# Predictions of a model fitted to DFT for possibly hypothetical materials (not simulated directly)

Calculations on monoclinic Cd8InCu3Rh8 in P2/m with ML-vdW-DF-cx yield an estimated band gap of 0.0 eV. With ML-hybrid DFT (HSE06), we obtain for triclinic Th2COTe in P-1 an estimated band gap of 1.4 eV. Calculations on Al0.38B0.36Ca0.18Na0.08Ox glass with ML-r²SCAN with HSE06's shift (remark: a learned potential made the glass; this method failed a lab check) yield an estimated Tauc gap of 6.3 eV. Calculations on a cobalt atom occupying a zinc lattice site (Co_Zn) in monoclinic SrZn2(AsO4)2 in P21/c (in the growth that favours it most) with ML-r²SCAN with HSE06 band edges (remark: further charges may be stable) yield a formation energy with Fermi level in mid gap of 0.1 eV.